Output of a DFT surrogate for possibly hypothetical materials.

Formula; Space group; Method; SOC-induced conduction-band spin splitting [meV]
K4In3AlP4; Pm; ML-r2SCAN + spin-orbit coupling; 0.0
Br6 Ca1 Ce1; No. 9; ML-r2SCAN + spin-orbit coupling; 3.3